ML-r2SCAN+rVV10 gives ordered Mg0.75Cd0.25Si (#221) a cohesive energy of 3.06 eV per atom.